Every entry in this file is a machine-learned estimate of what the listed functional would return, not a calculated or measured result. Some random noise has been added.

Method: ML-predicted HSE06; property: pairing energy (positive means attraction) for neutral defects; structure: a nearest-neighbor Sr_Si–Ta_i pair in Si-I; value: 2.7 eV.
Method: ML-predicted HSE06; property: binding energy (neutral pair from neutral constituents, > 0 is attractive); structure: the complex formed by a fluorine-for-sulfur substitution and a cobalt-for-zinc substitution in zinc blende ZnS (F-43m); value: 0.8 eV.
As for the Ti_{Mg}-Cu_{i} complex in MgO, the binding energy (positive if they attract) (between neutral defects) with ML-predicted HSE06 comes out at 0.60 eV.
System: the aluminum-on-Si substitution at the Si(001) face beneath a layer of a-Zr0.6Tm0.4O1.54N0.17 (remark: an idealized interface; a learned potential made the glass); functional: ML-predicted r2SCAN; interface segregation energy (referenced to the dopant inside the semiconductor, negative if the best interface site attracts it): -0.59 eV.
What does ML-predicted HSE06 give for the total binding energy (fully separated minus clustered, neutral charge states throughout) of a dopant-vacancy complex of composition ZnAlV in diamond cubic Si (Fd-3m)? 3.2 eV.
Applied to the (B$_{i}$ + Bi$_{O}$) complex in wurtzite OZn, ML-predicted HSE06 gives the binding energy (positive if they attract) (between neutral defects) as about 1.34 eV.
For interstitial manganese sitting between the Mo3Ge film and the Si(110) surface (remark: an idealized interface), the ML-predicted r2SCAN interfacial segregation energy (energy at the preferred interface site, taking the semiconductor interior as zero) is about -2.7 eV.
ML-predicted HSE06 predicts the overall binding energy for the dopant-decorated vacancy S3V in diamond-cubic germanium (remark: all defects neutral) to be about 6.7 eV.
With the ML-predicted r2SCAN+rVV10 functional, the relaxed work of adhesion for the Cu(111)-on-N-terminated tungsten carbide-structured TaN(10-12) interface carrying nitrogen at 7.8 atoms per nm² (remark: this method has passed no lab check, and failed one on pairs that react) works out to 0.97 J/m2.
With ML-predicted r2SCAN, the segregation energy for a single gold interstitial at the interface of Ta on Si(110) (remark: an idealized interface) is -2.79 eV.
For the Zr_i defect at the interface of a-Si0.7Ge0.3O2 on Si(001) (remark: an idealized interface; a learned potential made the glass), ML-predicted r2SCAN gives the energy of segregation (dopant at the optimal interface site minus dopant in the semiconductor) as about -2.5 eV.
[ML-predicted r2SCAN] The interfacial work of separation (both surfaces relaxed, impurity retained by the one that binds it more strongly) for an interface holding 13.3 atoms of carbon per square nanometre between Au(001) and AlF3(01-12) (remark: not checked against measurements) is 0.3 J/m2.
